* CaIn4Sn4 in I4/mmm, (101) surface: ML-r2SCAN surface energy γ 0.4 J/m²
* BiAlO₃/CaSnO₃ heterostructure on a (001) LSAT substrate: an ML model of a dielectric-dependent hybrid + spin-orbit coupling (remark: this method failed a lab check) conduction band step from BiAlO₃ to CaSnO₃ 1.1 eV
* amorphous Zr0.8Sc0.2O1.9 on monolayer WSe2: ML-r2SCAN with hybrid band edges, after melting in r2SCAN (remark: this method failed a lab check) electron injection barrier 1.3 eV
* Zn₂MnP₂O₈ in #14, zinc diffusion via vacancies, ion charge: 2, path: the easiest: ML-r2SCAN+U on a learned potential's paths diffusion energy barrier 1.1 eV
* Fe2Al2Hf3Sn2O16 in C2/m: ML-PBEsol predicted electronic band gap 1.0 eV
* ScAgCaS₃ (001) surface in #11: ML-r2SCAN surface energy γ 0.5 J/m²
* Zr in #191, dilute Si solute: ML-r2SCAN dissolution energy from the elemental solute -1.0 eV
* YCo6Sb2H9O18 in Pm-3m: ML-HSE06 electronic part of the relative permittivity (εel) 3.4
* W₃Nb/ZrO₂ interface: ML-r2SCAN (remark: a learned potential made the glass; this method failed a lab check) effective work function (EWF) 4.0 eV
* Be₂GeON₂ in #186: ML-r2SCAN effective mass (holes) 1.3 m₀
* SnBaF₅ in #15: ML-r2SCAN+U and HSE06 static dielectric constant ε0 9
* ordered ZnTe₀.₅S₀.₅ in #8, lithium replacing zinc (Li_Zn), at the allowed chemical potentials that minimize its formation energy: ML-r2SCAN with HSE06 band edges (remark: further charges may be stable) midgap formation energy -0.2 eV
* CsK₂HoP₂O₈ in #164, barium replacing cesium (Ba_Cs), at the allowed chemical potentials that minimize its formation energy: ML-r2SCAN with HSE06 band edges (remark: further charges may be stable) midgap formation energy 0.3 eV
* Ba₃Ta/Al₂O₃ interface: ML-r2SCAN (remark: a learned potential made the glass; this method failed a lab check) effective work function (EWF) 3.3 eV
* ZnMo₉In₂ in #123, neutral indium-site vacancy (V_In), indium chemical potential at its upper limit: ML-r2SCAN E_form 2.3 eV
* fcc Pt, dilute Se solute: ML-r2SCAN dissolution energy from the elemental solute 1.4 eV